Learned estimates of DFT results for known or invented materials:

ML-DFT-HSE06 gives Ca7In2O10 (Pc) an estimated band gap of 3.78 eV.

ML-r2SCAN+rVV10 predicts that monoclinic Ce1 La2 Na3 S6 (C2/m, monoclinic) has an effective mass of holes of 48 mₑ.

ML-r2SCAN+rVV10 gives R-3m CsICl2(10-11) on I-42d CuGaSe2(103) (remark: this method failed a lab check) a work of separation of 0.58 J m⁻².

ML-r2SCAN with hybrid band edges predicts that the a-Ti<sub>0.9</sub>Si<sub>0.1</sub>O<sub>2</sub>/GaSb interface (remark: a learned potential made the glass; this method failed a lab check) has an electron tunneling barrier of 0.89 eV.

ML-r2SCAN+rVV10 gives melt-quenched amorphous In<sub>0.68</sub>Ga<sub>0.22</sub>Ti<sub>0.1</sub>O<sub>1.55</sub> (remark: a learned potential made the glass) a formation energy per atom of -2.00 eV atom⁻¹.

an ML model of a dielectric-dependent hybrid + spin-orbit coupling gives Ba0.5Ca0.5Sn0.5Ti0.5O3/SrTi0.25Ge0.75O3 on CaZr0.5Ge0.5O3(001) (remark: this method failed a lab check) a VBO (first layer − the second layer) of -0.45 eV.

ML-r2SCAN+U predicts that triclinic Ga8 O9 (P-1, triclinic) has an electron effective mass of 0.65 mₑ.

ML-r2SCAN+rVV10 predicts that monolayer HfS2 on ZrSiSe has a rigid work of separation of 0.25 J m⁻².

ML-r2SCAN with HSE06 band edges predicts that F on O's site in LaCrO3 (Pnma) (remark: further charges may be stable) has an acceptor ionization energy (0/-) of 4.00 eV.

ML-r2SCAN+rVV10 with HSE06 band edges predicts that monolayer PtSe2 on Ti(0001) (remark: this method failed a lab check) has a φ<sub>Bn</sub> of 1.52 eV.

ML-DFT-r2SCAN gives a neutral Au vacancy defect in cubic Au3 Ge3 P6 Sn2 (I-43m, cubic) (Au-rich) a defect formation energy of 0.51 eV.

ML-r2SCAN+U predicts that tetragonal As3 C3 O16 U1 V1 (I-42m, tetragonal) has an effective mass of holes of 17.7 mₑ.

ML-r2SCAN+U and HSE06 gives monoclinic Mg1 Ni1 O6 Sn1 Ti1 (P2<sub>1</sub>/c, monoclinic) an ε(0) of 16.3.

ML-r2SCAN+rVV10 predicts that triclinic Ca1 La1 O5 P1 (P-1, triclinic) has a shear modulus G of 38.3 GPa.

ML-r2SCAN, quasi-harmonic to first order predicts that tetragonal In1 Ta1 W2 (P4/nmm, tetragonal) has a r2SCAN-calculated average linear thermal expansivity at room temperature of 7.2 ×10⁻⁶ K⁻¹.

ML-r2SCAN+rVV10 predicts that the IrTe<sub>2</sub>/single-layer Bi<sub>2</sub>Te<sub>3</sub> junction has a rigid work of separation of 0.31 J m⁻².